Properties predicted by machine learning for possibly hypothetical materials

Crystal, Symmetry, Method, Cohesive energy [eV atom⁻¹]
Ni₂H, P3̄m1, ML-r2SCAN, 3.85